Approximate values from a learned model for possibly hypothetical materials (not first-principles results).

We ran ML-r²SCAN on ordered Hf₀.₅Zr₀.₅In₃ (P6₃/mmc) and found that its predicted energy gap is 0.00 eV. We ran ML-r2SCAN+rVV10 on Rb2KGaSb2 (Ibam) and found that its elastic shear modulus is 8.4 GPa. When a (010) slab of SnIrTe (tin iridium telluride) (P2₁) is calculated with ML-r²SCAN, the surface energy is 1.02 J m-2. When a film of HoS(100) on Mo(110), lattice match 2 is calculated with ML-r2SCAN+rVV10 (remark: this method failed a lab check), the interface separation energy is 2.20 J m-2. We ran ML-r²SCAN on the Y-Mg-Ga-Ag compound Y₄MgGa₆Ag₆ (P4/mmm) and found that its intrinsic resistivity at 300 K is 21.7 μΩ-cm. When RbLaHo2Ti2O9 (Pm-3m) is calculated with ML-HSE (remark: 4f levels left out), the predicted energy gap is 3.84 eV. When the Y-Mn-Sn compound Y₆MnSn₂ (P-62m) is calculated with ML-r²SCAN, the elastic shear modulus is 34.4 GPa. When a MoZn/a-ZrO₂ gate stack, interfacial oxygen 4.5 nm⁻² is calculated with ML-r²SCAN (remark: a learned potential made the glass; this method failed a lab check), the EWF is 4.51 eV. We ran ML-r²SCAN on PtTi₃Te₆ (platinum titanium telluride) (R-3) and found that its plasma energy ħω_p is 2.17 eV. We ran ML-r²SCAN on a (01-12) slab of BaLaO₃ (barium lanthanum oxide) (R-3) and found that its ionization potential is 3.60 eV. When the β-Al₁.₂₅In₀.₅Ga₀.₂₅O₃–β-Al₁.₅In₀.₂₅Ga₀.₂₅O₃ heterointerface (substrate: β-Al₁.₂₅In₀.₂₅Ga₀.₅O₃(010)) is calculated with an ML model of a dielectric-dependent hybrid + spin-orbit coupling (remark: this method failed a lab check), the VBO (first layer − the second layer) is 0.08 eV. We ran ML-r²SCAN on yttrium dissolved at low concentration in gold (Au) (Fm-3m) and found that its solution energy relative to the elemental solute is -2.72 eV. We ran ML-r²SCAN on the Hf-Ti-Fe compound Hf₂TiFe₃ (P4/mmm) and found that its plasma energy ħω_p is 3.59 eV. We ran ML-r2SCAN+rVV10 on a film of MgGeN₂(100) on Ca₃SnO(110) (remark: this method failed a lab check) and found that its interface separation energy is 1.49 J m-2. We ran ML-r²SCAN on a (100) slab of Ti₃S₄ (titanium sulfide) (C2/m) and found that its work function is 3.55 eV. When melt-quenched amorphous Se-Ge-Sn (23 at.% Ge and 14 at.% Sn, balance Se) is calculated with ML-r2SCAN with HSE06's shift (remark: a learned potential made the glass; this method failed a lab check), the predicted Tauc gap is 1.27 eV. We ran ML-r2SCAN+rVV10 with HSE06 band edges on monolayer α-In2Se3 (tetrahedral In down) on TaN(100) (remark: this method failed a lab check) and found that its Schottky barrier to the conduction band is 0.15 eV. We ran ML-r2SCAN+rVV10 on a film of BiOI(001) on CuAlTe₂(110) (remark: this method failed a lab check) and found that its interface separation energy is 0.17 J m-2. When V_Ga migration in MgGa₂WO₄Se₂ (P3m1) (ion charge: 2, path: the easiest) is calculated with ML-HSE06 on a learned potential's paths, the migration energy is 1.56 eV. When bilayer Na₂Sn(OH)₆ is calculated with ML-r2SCAN+rVV10 (remark: this method failed a lab check), the separation work is 0.434 J m-2. We ran an ML model of the study of a defect (r2SCAN, against HSE06's band edges) on H at an interstitial site in zirconium dioxide (ZrO₂) (I4₁/amd) (remark: further charges may be stable) and found that its defect formation energy E_f (E_F at midgap, most favorable chemical potentials) is 0.50 eV. We ran ML-r²SCAN on an Y₃SiS₂(001) slab (Immm) and found that its work function is 2.45 eV. When the (310) surface of Tb2NiSbIr (C2/c) is calculated with ML-GGA-PBEsol, the surface energy is 1.25 J m-2. We ran ML-r2SCAN with HSE06 band edges on YB2 on ZnO(10-10) (remark: this method failed a lab check) and found that its Schottky barrier to the conduction band is -0.19 eV.